Estimated by a model fitted to DFT

Formula & Symmetry & Case & Theory & Remark & Result \\
\hline
3C-SiC & - & complex of a Be atom occupying a Si site and an In atom occupying a Si site & estimated HSE06 & shallow levels aren't counted & 0/-1 ionization level above the VBM 0.51 eV \\
cubic BN & - & Ta substituting for B adjacent to substitutional C on the B site & estimated HSE06 & shallow levels aren't counted & +1/0 ionization level above the VBM 4.21 eV \\
zinc-blende GaAs & - & nearest-neighbor pair of Si at an As site and Cl on the As site & surrogate HSE06 & - & binding energy associated with Cl_As(+2) + Si_As(-1) → Cl_As–Si_As(+1) 0.58 eV \\
wurtzite ZnO & - & Al(i) in the +1 charge state & estimated HSE06 & - & migration barrier 1.1 eV \\
monoclinic ZrO2 & P21/c & As_Zr-Ti_Zr pair & surrogate HSE06 & shallow levels aren't counted & +1/-1 ionization level above the VBM 3.18 eV \\
β-Si3N4 & P63/m & Sn on the Si sublattice in the first coordination shell of one Si atom in place of a host N atom & ML-HSE06 & - & binding energy (positive if they attract) (between neutral defects) 1.7 eV \\
monoclinic HfO2 & - & one H atom in an interstitial position directly beside one Cu atom in an interstitial position & ML-estimated HSE06 & - & binding energy with the Fermi level at the conduction band's bottom 0.15 eV \\
bixbyite Sc2O3 & - & complex of Si on the Sc site and an extra, interstitial Ni atom & ML-predicted HSE06 & - & binding energy associated with Si_Sc(+1) + Ni_i(0) → Si_Sc–Ni_i(+1) 0.94 eV \\
InP & F-43m & C_i in charge state -2, zinc-blende & surrogate r2SCAN & - & rate-limiting migration barrier 1.25 eV \\
Al2O3 & C2/m & interstitially diffusing Ta in charge state +5, θ-phase & ML-estimated HSE06 & - & migration barrier 2.38 eV \\
hexagonal La2O3 & - & Ca occupying one La site with the Sc_La substitutional defect as its nearest neighbour & ML-HSE06 & - & binding energy (positive if they attract) (between neutral defects) 0.3 eV \\
zircon, ZrSiO4 & - & Ga_i in the -1 charge state & ML-estimated r2SCAN & - & long-range migration barrier 0.55 eV \\